A fitted model's guesses.

fcc Au, silver dissolved at low concentration
functional: ML-DFT-r2SCAN
heat of solution from its element: -0.20 eV